At the ML-r²SCAN+rVV10 level, CuAlS2(101) (I-42d) with a Nb3B2(100) (P4/mbm) overlayer (remark: this method failed a lab check) shows an ideal work of separation (W_sep) of 2.40 J/m^2.